Learned estimates of DFT results for real and hypothetical materials (not simulated directly)

When amorphous Co78Zr22 oxide is calculated with ML-r2SCAN+rVV10 (remark: a learned potential made the glass), the mean coordination of the cations is 5.16.

When triclinic Rb₃KNi₂Sb₂ (P1) is calculated with ML-r2SCAN with spin–orbit coupling, the r2SCAN gap with the coupling is 0.57 eV.